V$_{2}$HfO$_{7}$ (space group P1); ML-r2SCAN+U; electronic permittivity: 4.07